Approximate values from a learned model for real and hypothetical materials (not simulated directly).

* Mn2Cr5Fe3Co3Bi2O20 (P1): ML-r2SCAN+U effective mass of electrons 7.5 m_e